These notes report only estimates from a machine-learned model of what the named methods would give, not calculations or measurements. Some random noise has been added.

Applied to a monovacancy with one In and one Ge substituted in its first shell in diamond cubic Si (remark: all defects neutral), ML-predicted HSE06 gives the total vacancy-dopant binding energy as about 2.9 eV.
Going by ML-predicted r²SCAN, the energy of segregation (dopant at the optimal interface site minus dopant in the semiconductor) for the oxygen interstitial at the SiGe(001) face beneath a layer of TiGe2 (C54) (remark: an idealized interface) should be -1.8 eV.
Density functional theory with ML-predicted r²SCAN puts the relaxed work of adhesion for the Pd(111)-on-ZnWO4(010) interface carrying silicon impurities at 5.8e14 cm⁻² (remark: not checked against measurements) at about 0.5 J/m².
The short answer is that the ML-predicted r²SCAN bulk-to-interface transfer energy (dopant energy at the best interface site minus that in the semiconductor) for the hafnium interstitial at the interface of Ge(110) with an overlayer of PtSi (remark: an idealized interface) is about -2.8 eV.
ML-predicted r²SCAN relaxed interfacial work of separation for Zn(0001) on Ta2C(01-12) with an amount of fluorine equivalent to 0.73 ML where the two meet (remark: not checked against measurements): about 0.08 J/m².
ML-predicted r2SCAN+rVV10 predicts the relaxed film-substrate work of separation for Ga(010) on NiSi2(110) with fluorine at a dose of 3.9e14 cm^-2 where the two meet (remark: this method has passed no lab check, and failed one on pairs that react) to be 1.5 J/m².
As for interstitial H adjacent to interstitial F in zinc-blende GaSb (F$\bar{4}$3m, no. 216), the pair binding energy for neutral defects (energy released on pairing) with ML-predicted HSE06 comes out at 1.0 eV.
